Machine-learning estimates, not calculations

At the estimated HSE06 level, the Br_O-As_O complex in hafnium(IV) oxide (HfO₂) in No. 29 shows an association energy (positive means attraction) for neutral pair from neutral constituents of 3.51 eV.
According to estimated HSE06, the Zn_Hf-F_O complex in hafnium zirconate (HfZrO₄) in No. 7 (ordered alloy) (remark: shallow levels aren't counted) has a donor level (+/0) above Ev of 0.94 eV.
According to ML-predicted HSE06, the Nᵢ-Mg_In complex in cubic diindium trioxide has an association energy (positive means attraction) for (Mg_In–Nᵢ)• formed from Mg_In′ + Nᵢ•• of 1.6 eV.
According to ML-estimated HSE06, the Beᵢ-N_O complex in monoclinic gallium sesquioxide has an association energy (positive means attraction) for neutral pair from neutral constituents of 3.13 eV.
According to ML-estimated r2SCAN, I interstitial migration in corundum aluminum(III) oxide (q=+3) has a migration barrier of 2.82 eV.
At the estimated HSE06 level, the Be_Al-As_N complex in w-aluminium nitride (remark: shallow levels aren't counted) shows an acceptor level (0/−) above Ev of 2.29 eV.
At the ML-predicted HSE06 level, F on As's site next to Hf on Ga's site in zinc-blende GaAs in F-43m shows an association energy (positive means attraction) for (F_As–Hf_Ga)• formed from F_As× + Hf_Ga• of 0.82 eV.
At the surrogate HSE06 level, the V_Ca-Ta_Ca complex in fluorite calcium difluoride (remark: shallow levels aren't counted) shows a triple acceptor level (2−/3−) above Ev of 9.12 eV.